compound & theory & remark & ΔE_f [eV/atom] \\
\hline
SiScLaOx glass (Si:Sc:La = 74:17:9) & ML-r²SCAN & a learned potential made the glass & -3.10 \\